Crystal & Space group & System & Theory & Remark & Result \\
\hline
Be$_{4}$Se$_{3}$S & P$\bar{4}$m2 & v$_{\mathrm{S}}^{0}$ center, S-rich chemical potentials & ML-r2SCAN+rVV10 & - & ΔE$_{f}$ 5.42 eV \\
single-layer WSSe (S side down) in contact with TaN(110) & - & - & ML-r2SCAN+rVV10 with HSE06 band edges & this method failed a lab check & barrier height Φ$_{Bn}$ 0.46 eV \\
Nb2ReFe3 & P63/mmc & - & ML-r2SCAN & - & Drude plasma energy ħΩ_p 2.24 eV \\
Y$_{6}$Mg$_{5}$PtO$_{16}$ & Cmmm & - & ML-GW (G₀W₀@r2SCAN) & - & predicted bandgap 4.74 eV \\
Ta2V4Pt3N6 & P21212 & - & ML-PBEsol & - & formation energy -1.02 eV per atom \\
Ca2HgO3 & Cmc21 & neutral O vacancy, O-rich & ML-r2SCAN+rVV10 & - & ΔE$_{f}$ 2.47 eV \\
CuBSe$_{2}$(101) covered by BaNb$_{2}$O$_{6}$(010) & - & - & ML-r2SCAN+rVV10 & this method failed a lab check & work of separation per unit area 0.73 J m-2 \\
MoN contact on ZnO(10$\bar{1}$0) & - & - & ML-r2SCAN with HSE06 band edges & this method failed a lab check & barrier height Φ$_{Bn}$ 0.16 eV \\
MgZn$_{3}$ & Pm$\bar{3}$m & v$_{\mathrm{Zn}}^{0}$ center, Zn-rich chemical potentials & ML-r2SCAN & - & ΔE$_{f}$ 0.14 eV \\
CdSe/Cd$_{0.9375}$Mg$_{0.0625}$S$_{0.3125}$Se$_{0.5625}$Te$_{0.125}$ heterostructure, strained to GaSb (110) & - & - & ML-HSE06 with spin–orbit coupling & this method failed a lab check & valence-band offset (CdSe minus Cd$_{0.9375}$Mg$_{0.0625}$S$_{0.3125}$Se$_{0.5625}$Te$_{0.125}$) -0.04 eV \\
Ni(001) on HfSi(111) (FeB structure) & - & - & ML-r2SCAN+rVV10 & this method failed a lab check & interface separation energy 4.32 J m-2 \\
CuZn2O3 & P2/m & - & ML-r2SCAN & - & ε$_{elec}$ from r2SCAN 5.55 \\
SeS$_{9}$ glass & - & - & ML-r2SCAN & a learned potential made the glass & dielectric constant κ (static) 4.82 \\
Mo(110) on a LaInO$_{3}$(100) substrate & - & - & ML-r2SCAN+rVV10 with HSE06 band edges & - & barrier height Φ$_{Bn}$ 0.76 eV \\
ruthenium diphosphide (RuP$_{2}$) & Pnnm & O$_{\mathrm{P}}$ center, defect formation energy minimized over growth conditions & ML-r2SCAN with HSE06 band edges & further charges may be stable & ΔH$_{f}$ (E$_{F}$ = E$_{VBM}$ + E$_{g}$/2) 2.15 eV \\
AgTl27As27I & R3 & - & ML-HSEsol & - & predicted bandgap 0.00 eV \\
KSc$_{2}$F$_{7}$ & I4mm & v$_{\mathrm{F}}^{0}$ center, F-rich chemical potentials & ML-r2SCAN & - & ΔE$_{f}$ 6.24 eV \\
BaSn2S5 & Pccn & K on Ba's site & ML-HSE06 & further charges may be stable & (0/1-) level relative to the valence band maximum 0.42 eV \\
Cu$_{3}$Au(111) on a NiSi$_{2}$(111) substrate & - & - & ML-r2SCAN+rVV10 & this method failed a lab check & interface separation energy 2.55 J m-2 \\
Sr3PtAu & P21/c & (101) surface & ML-r2SCAN & - & workfunction 2.62 eV \\
(110) RbF$_{2}$ surface & I4/mmm & - & ML-r2SCAN+rVV10 & - & IP 6.96 eV \\
Ba$_{2}$NaLiH$_{4}$O$_{2}$F$_{6}$ & P1 & - & ML-r2SCAN & without LO-TO splitting & highest Γ-point phonon frequency 3429 cm⁻¹ \\
Au$_{8}$Zn$_{2}$Al & C2/m & - & ML-r2SCAN & - & predicted bandgap 0.00 eV \\
Ga$_{30.6}$Sc$_{10.8}$O$_{51.6}$N$_{7}$ glass & - & - & ML-r2SCAN & a learned potential made the glass & ΔE$_{f}$ -2.36 eV per atom \\